# Predictions of a model fitted to DFT for real and hypothetical materials (not calculations)

With ML-HSE06 hybrid DFT, we obtain for the (011̄2) surface of rhombohedral MgSiO₃ (magnesium metasilicate) [R3̄] (from the bulk band edges) an ionisation energy of 7.96 eV.
Calculations on the (121) surface of orthorhombic FeHf₂F₁₁ [Ibam] (from the bulk band edges) with ML-r²SCAN+U yield an ionisation energy of 10.63 eV.